{"formula": "TmRhB4", "sg": "Pbam", "xc": "ML-r²SCAN", "λ × ρ0 [×10⁻¹⁶ Ω m²]": 23.6}
{"formula": "Ca6Ni2Cu", "sg": "Immm", "xc": "ML-r²SCAN", "λ × ρ0 [×10⁻¹⁶ Ω m²]": 28.6}
{"formula": "HfTi5Ga6", "sg": "Immm", "xc": "ML-r²SCAN", "λ × ρ0 [×10⁻¹⁶ Ω m²]": 11.8}
{"formula": "Y2Cr2Pt6C5", "sg": "P21/c", "xc": "ML-r²SCAN", "λ × ρ0 [×10⁻¹⁶ Ω m²]": 34.4}
{"formula": "HfNiSb", "sg": "F-43m", "xc": "ML-r²SCAN", "λ × ρ0 [×10⁻¹⁶ Ω m²]": 12.6}
{"formula": "Sc4NiCuGa2", "sg": "R-3m", "xc": "ML-r²SCAN", "λ × ρ0 [×10⁻¹⁶ Ω m²]": 15.0}
{"formula": "SrSc3Ga", "sg": "P2_1/m", "xc": "ML-r²SCAN", "λ × ρ0 [×10⁻¹⁶ Ω m²]": 53.0}
{"formula": "Sr5Si6Ge6", "sg": "Cm", "xc": "ML-r²SCAN", "λ × ρ0 [×10⁻¹⁶ Ω m²]": 60.4}
{"formula": "Ca2Pt4Mg3In", "sg": "P-4m2", "xc": "ML-r²SCAN", "λ × ρ0 [×10⁻¹⁶ Ω m²]": 18.2}
{"formula": "YLa2Si6", "sg": "P6/mmm", "xc": "ML-r²SCAN", "λ × ρ0 [×10⁻¹⁶ Ω m²]": 11.3}
{"formula": "Rh3Ge2", "sg": "P-3m1", "xc": "ML-r²SCAN", "λ × ρ0 [×10⁻¹⁶ Ω m²]": 15.4}
{"formula": "YFe6Al6", "sg": "P6/mmm", "xc": "ML-r²SCAN", "λ × ρ0 [×10⁻¹⁶ Ω m²]": 23.2}